Estimates, from a fitted model

Yes — the room-temperature ML-estimated T_m of FeH6C2 is 422 kelvin.
Hint: DyMn (space group Pm-3m) has an ML-estimated T_m of 1400 kelvins.
> what's the room-temperature ML-estimated point of fusion of BaF8OSb2?
910 kelvin
CuO3 has an ML-estimated melting point of 640 K at room temperature.
Worth remembering: BiHf6KLa6O23 has an ML-estimated melting temperature of 2116 kelvins.
At ambient conditions the ML-estimated melting temperature of Cs2O3Pt is 1108 K.
Be2F7Hg3's room-temperature ML-estimated melting point is 620 kelvins.